These calculated values have been blurred a little, so none is exact.

In the case of La on Hf's site next to N on O's site in monoclinic HfO2 (P21/c) (remark: the host may rearrange around La_Hf–N_O(+3); La_Hf–N_O(+2) has rearranged away from the named sites; the host may rearrange around La_Hf–N_O(+2)), the transition level below conduction band (+3/+2) from approximate HSE06 is about 3.93 eV.
Approximate HSE06 | a defect pair of an aluminum atom occupying a titanium lattice site and a fluorine atom occupying an oxygen lattice site in rutile TiO2 (P42/mnm, #136) (remark: sensitive to the host's soft mode) | transition level below conduction band (+1/0) | 3.0 eV
The transition level below conduction band (+4/+2) for C on O's site next to Ti on Hf's site in monoclinic HfO2 (P21/c), according to approximate HSE06, is 3.53 eV.
For a system consisting of a defect pair of a boron atom occupying a magnesium lattice site and a titanium atom occupying a magnesium lattice site in rock-salt MgO (remark: B_Mg–Ti_Mg(-2) has rearranged away from the named sites; the host may rearrange around B_Mg–Ti_Mg(-2); some electrons of B_Mg–Ti_Mg(-2) may be the host's own; B_Mg–Ti_Mg(-3) can rearrange into a lower defect; B_Mg–Ti_Mg(-3) has rearranged away from the named sites; the host may rearrange around B_Mg–Ti_Mg(-3); some electrons of B_Mg–Ti_Mg(-3) may be the host's own; B_Mg–Ti_Mg can rearrange into a lower defect), the approximate HSE06 transition level below conduction band (-2/-3) is 0.72 eV.
The table lists the approximate HSE06 transition level below conduction band (-1/-2) for a defect pair of substitutional aluminum and substitutional aluminum in C (Fd-3m, #227) as about 1.20 eV.
